At the ML-r2SCAN+rVV10 with HSE06 band edges level, the sulfur self-interstitial (S_{i}) in BaMgS2 in Pnma, #62 (remark: further charges may be stable) shows a transition level above valence band (0/-1) of 2.18 eV.